Estimated by a model fitted to DFT

According to surrogate HSE06, P on O's site next to interstitial Li in bixbyite In2O3 (Ia-3) has a binding energy (positive if they attract) (between neutral defects) of 1.13 eV.

At the ML-HSE06 level, a complex of a carbon-on-phosphorus substitution and a chlorine interstitial in cubic gallium monophosphide shows a binding energy (positive if they attract) (Fermi level at mid-gap) of 1.04 eV.

According to ML-estimated HSE06, Li on Hf's site next to Mg on Hf's site in monoclinic HfO2 (P21/c) has a binding energy (positive if they attract) (between neutral defects) of 1.12 eV.

At the ML-estimated HSE06 level, interstitial Be next to interstitial H in C (Fd-3m) shows a binding energy (positive if they attract) (Be_i(0) + H_i(-1) → Be_i–H_i(-1)) of 1.26 eV.

According to estimated HSE06, a complex of a vacancy on the gallium sublattice and a sodium interstitial in zinc-blende gallium monoarsenide has a binding energy (positive if they attract) (v_Ga(-1) + Na_i(+1) → v_Ga–Na_i(0)) of 0.64 eV.

According to ML-predicted HSE06, a complex of an arsenic-on-nitrogen substitution and a carbon-on-nitrogen substitution in wurtzite aluminium nitride has a binding energy (positive if they attract) (As_N(+2) + C_N(+1) → As_N–C_N(+3)) of 1.74 eV.

At the ML-HSE06 level, a complex of a molybdenum-on-zirconium substitution and a vacancy on the zirconium sublattice in baddeleyite (zirconium oxide) shows a binding energy (positive if they attract) (Fermi level at the conduction band's bottom) of -0.49 eV.

At the estimated HSE06 level, a complex of substitutional lutetium and substitutional sulfur in diamond cubic elemental silicon (#227) shows a binding energy (positive if they attract) (Lu_Si(-1) + S_Si(+1) → Lu_Si–S_Si(0)) of 1.64 eV.